Calculated results with some random noise added

Calculations on vacancy-mediated vanadium diffusion on the Rh sublattice in fcc rhodium with approximate r2SCAN meta-GGA yield an energy barrier for three-dimensional migration of 1.59 eV.
Calculations on diffusing Au interstitials in the +1 charge state in Ge (diamond-cubic) with approximate r2SCAN yield a diffusion barrier (in all three dimensions) of 0.36 eV.
Calculations on the Ag_Ir-V_Ir pair in Ir (Fm-3m) (fcc) with approximate r2SCAN yield a hopping barrier for long-range diffusion (in all three dimensions) of 2.85 eV.
Calculations on the 0 state of Si interstitial in wurtzite AlN with approximate r2SCAN yield a migration energy (within the (0 0 1) plane) of 0.66 eV.
Calculations on the S interstitial, q = 0 in InGaAs2 (P-4m2) (ordered zinc-blende) with approximate r2SCAN yield a migration barrier (within the (0 0 1) plane) of 1.04 eV.
With approximate HSE06, we obtain for Pd interstitial in the +2 charge state in wurtzite BeO a migration energy (in all three dimensions) of 0.83 eV.
Calculations on Pd on interstitial sites, q = 0 in Al2O3 (C2/m) (θ-phase) with approximate HSE06 yield a hopping barrier for long-range diffusion (along [0 1 0]) of 0.42 eV.
With approximate r2SCAN, we obtain for N migration by the interstitial mechanism in GeO2 (P42/mnm) (rutile, charge +1) a long-range migration barrier (in all three dimensions) of 1 eV.
With approximate r2SCAN, we obtain for Pt_Ru with a neighbouring V_Ru in hcp Ru a rate-limiting migration barrier (within the (0 0 1) plane) of 2.45 eV.
Calculations on vacancy-mediated Ge_Si (V_Si partner) in NiSi (orthorhombic) with approximate r2SCAN yield a migration barrier (along [0 1 0]) of 1.84 eV.
With approximate HSE06, we obtain for N on interstitial sites in the -1 charge state in Cu2O (cuprite) (remark: At the lowest form the closed shell isn't the lowest electronic state; In HSE06 the form with 2 unpaired electrons is 0.26 eV lower, and its own barrier is 1.32 eV) a long-range migration barrier (in all three dimensions) of 0.72 eV.
Calculations on Zr_i [+2] in La2O3 (P-3m1) (hexagonal, unpaired electrons: 2) with approximate r2SCAN yield a migration barrier (within the (0 0 1) plane) of 2.23 eV.
Calculations on Pd in interstitial configuration in charge state +1 in wurtzite ZnO (unpaired electrons: 1) with approximate r2SCAN yield a kinetic barrier to long-range diffusion (within the (0 0 1) plane) of 0.36 eV.
Calculations on vacancy-mediated Sn diffusion in In2O3 (Ia-3) (bixbyite, on In's site, paired with a vacancy of In, charge -2) with approximate r2SCAN yield a migration enthalpy (in all three dimensions) of 2.4 eV.
With approximate r2SCAN, we obtain for Be_Cd + V_Cd complex, q = -2 in CdTe (zinc-blende) (remark: The lowest form's or the saddle's largest moves, in the smaller cell and then in HSE06, add up to over 0.8 Å, so HSE06's value is less sure) a hopping barrier for long-range diffusion (in all three dimensions) of 1.29 eV.
With approximate HSE06, we obtain for Pd_i(0) in bulk 2H-WS2 a migration barrier (within the (0 0 1) plane) of 0.77 eV.
With approximate r2SCAN, we obtain for the -1 state of N(i) in Y3Al5O12 (garnet) a kinetic barrier to long-range diffusion (along [1 1 -1]) of 0.53 eV.
Calculations on the +1 state of substitutional N on the S sublattice diffusing with a S vacancy in bulk 2H-MoS2 with approximate HSE06 (remark: In r2SCAN, at the highest saddle, a mostly empty level lies below the host's valence edge, so the defect may not quite hold this charge there) yield an energy barrier for diffusion (excluding formation) (within the (0 0 1) plane) of 3.68 eV.
With approximate HSE06, we obtain for the +2 state of Ca on interstitial sites in Si3N4 (P63/m) (β-phase) an energy barrier for diffusion (excluding formation) (along [0 0 1]) of 0.58 eV.
With approximate r2SCAN, we obtain for the 0 state of Mn on interstitial sites in BAs (zinc-blende, unpaired electrons: 3) a migration barrier (in all three dimensions) of 1.86 eV.
With approximate HSE06, we obtain for Co on interstitial sites in the +1 charge state in SiGe (ordered zinc-blende, unpaired electrons: 2) a diffusion barrier (in all three dimensions) of 0.77 eV.